In place of calculations or measurements, all entries below give a machine-learned model's estimate of what the named method would yield. Some random noise has been added.

Note on a complex of an interstitial Nb atom and Cl at a site normally held by Si at nearest-neighbour separation in Si (Fd-3m): binding energy (drop in energy from two distant neutral defects to one neutral pair) with estimated HSE06 is 1.8 eV.
When Sn occupying one Si site where Nb3Sn meets Si(001) (remark: an idealized interface) is treated with estimated r2SCAN, the interface segregation energy (lowest-energy interface site minus semiconductor bulk site) is about -0.31 eV.
Evaluating the defect-defect binding energy for the Nb_i defect directly beside Re on the Ge sublattice in Ge (Fd-3m) (remark: all defects neutral) with estimated HSE06 gives 2.27 eV.
For the best-site segregation energy of the Ge_Si substitutional defect at the Si(001) face beneath a layer of amorphous Hf0.6Mg0.4O1.6 (remark: an idealized interface; a learned potential made the glass), estimated r2SCAN yields about -0.3 eV.
